ML-r2SCAN meta-GGA predicts that AgRuO3F in P-1 has a bulk modulus of 50.6 GPa.
ML-r2SCAN meta-GGA predicts that AgMoRh2 in Fdd2 has a bulk modulus of 219 GPa.
ML-r2SCAN meta-GGA predicts that Ti4Ga5Si2PbC2 in P-6m2 has a bulk modulus of 113 GPa.
ML-r2SCAN meta-GGA gives Sc4Ni3Sb2PI in P-6m2 a bulk modulus of 86 GPa.
ML-r²SCAN+rVV10 gives C13H14CdCl2N2 in P2/c a bulk modulus of 15.0 GPa.
ML-r2SCAN meta-GGA gives Y3Au2 in P4/mbm a bulk modulus of 76 GPa.
ML-r2SCAN meta-GGA predicts that Sr2HfAs3 in I4/mmm has a bulk modulus of 56 GPa.
ML-r2SCAN meta-GGA gives LaMg3Ga2 in P6/mmm a bulk modulus of 53 GPa.
ML-r2SCAN meta-GGA gives Cu3Mn2GaO6 in P6322 a bulk modulus of 153 GPa.
ML-r2SCAN meta-GGA gives CaAgInS3 in P2_1/m a bulk modulus of 58 GPa.
ML-r2SCAN meta-GGA predicts that In17Al15O48 in P-1 has a bulk modulus of 187 GPa.
ML-r2SCAN meta-GGA gives ZrCoZn2 in Cmcm a bulk modulus of 120 GPa.
ML-r²SCAN+U gives Ba2CrO3Cl in P4/nmm a bulk modulus of 69 GPa.
ML-r²SCAN+rVV10 gives Nb3Rh7 in Cmmm a bulk modulus of 277 GPa.
ML-r2SCAN meta-GGA gives Sr3Ag3Au2 in Cccm a bulk modulus of 44.8 GPa.
ML-r2SCAN meta-GGA gives ZrRh6Sn4 in P-6m2 a bulk modulus of 172 GPa.